Please note that all values here are machine-learned estimates of the indicated method's results, not actual calculations or measurements. Some random noise has been added.

The surrogate r2SCAN+rVV10 data give the relaxed interfacial work of separation for the Nb(110)/Ru-ended RuSi(111) (caesium chloride structure) stack with B at a coverage of 1/3 ML between the layers (remark: this method has passed no lab check, and failed one on pairs that react) as 4.66 J/m².
Based on surrogate r2SCAN, the relaxed work of separation (impurity left on the energetically preferred surface) for a layer of TiN(001) on a substrate of B-ended MgB2(0001) (aluminium diboride structure) with B at 0.27 monolayer coverage sandwiched between them (remark: not checked against measurements) is estimated at 1.8 J/m2.
We consider an overlayer of Re(0001) on Hf-ended SrHfO3(010) (orthorhombic perovskite structure) with B at a dose of 2.0e14 cm^-2 at the buried interface (remark: not checked against measurements), for which the surrogate r2SCAN film-substrate work of separation (including relaxation, with the impurity remaining on the surface where it is more stable) is 1.6 J/m².
Turning to aluminium diboride-type ScB2(10-11) covered first with 1.78 ML of P and then with Ca(111) (remark: not checked against measurements), the surrogate r2SCAN relaxed film-substrate work of separation amounts to 1.42 J/m2.
For a system consisting of Ir(111) in contact with ruthenium diboride-type OsB2(210) across an interface containing 12.6 atoms of B per square nanometre (remark: not checked against measurements), the surrogate r2SCAN impurity-modified work of separation is 3.0 J/m2.
Estimated relaxed separation work (lower of the values for leaving the impurity on the film or on the substrate) for the interface between Au(001) and MgGa2O4(001) (spinel structure) containing 2.9e14 atoms/cm² of Cl (remark: not checked against measurements) (surrogate r2SCAN): about 0.0 J/m².
The surrogate r2SCAN+rVV10 functional places the relaxed separation work (lower of the values for leaving the impurity on the film or on the substrate) for an interface holding S at an areal density of 4.2 nm^-2 between Ga(010) and rock salt-type VN(110) (remark: this method has passed no lab check, and failed one on pairs that react) at 1.70 J/m2.
The surrogate r2SCAN+rVV10 relaxed work of separation (impurity left on the energetically preferred surface) for an interface holding an amount of S equivalent to 1.12 ML between In(101) and B-ended MgB2(0001) (aluminium diboride structure) (remark: this method has passed no lab check, and failed one on pairs that react) is 1.15 J/m2.
The table lists the surrogate r2SCAN relaxed interfacial work of separation for the Au(001)/monoclinic tungsten trioxide-type WO3(001) interface after the addition of O at 13.9 atoms per nm² (remark: not checked against measurements) as about 0.1 J/m2.
Applied to Fe(110) on MnP-type NiGe(011) with 6.5e14 atoms/cm² of H where the two meet (remark: this method has passed no lab check, and failed one on pairs that react), surrogate r2SCAN+rVV10 gives the relaxed work of separation as about 2.6 J/m2.
In the case of the interface between Co(0001) and ZrO2(001) (baddeleyite structure) containing 12.4 atoms/nm² of Cl (remark: this method failed a lab check: a work of adhesion's change between two substrates), the relaxed film-substrate work of separation from surrogate r2SCAN+rVV10 is about 0.5 J/m2.
Within surrogate r2SCAN, the interfacial work of separation for the Li(110)/N-ended ε-Fe2N-type Ta2N(-12-11) boundary decorated with an amount of H equivalent to 0.83 ML (remark: not checked against measurements) comes to 2.31 J/m².
For reference, the surrogate r2SCAN+rVV10 work of separation (relaxed, with the impurity staying on whichever surface gives the lower energy) for La(111) on Ti2N(101) (anti-rutile structure) with a sheet density of 5.3e14 F atoms per cm² between them (remark: this method has passed no lab check, and failed one on pairs that react) is 1.7 J/m2.
For Pd(001) on tugarinovite-type MoO2(-101) with a sheet density of 5.5e14 Al atoms per cm² where the two meet (remark: this method has passed no lab check, and failed one on pairs that react), the relaxed work of adhesion at the surrogate r2SCAN+rVV10 level of theory is about 2.19 J/m².
The entry for Ta(110) on polar orthorhombic hafnia-type HfO2(110) with C at an areal density of 4.1 nm^-2 trapped beneath the film (remark: this method failed a lab check: a work of adhesion's change between two substrates) records the surrogate r2SCAN+rVV10 relaxed interfacial work of separation as 1.95 J/m2.
Result for Re(0001) bonded to TiO2(101) (rutile structure) with 1.1e15 O atoms per square centimetre in between (remark: not checked against measurements), surrogate r2SCAN level, impurity-modified work of separation: 0.01 J/m2.
Q: What is the surrogate r2SCAN work of separation (relaxed, with the impurity staying on whichever surface gives the lower energy) for Sn(100) on TiSi(210) (FeB structure) with S impurities at 1.2e15 cm⁻² between them (remark: not checked against measurements)? A: 0.3 J/m².
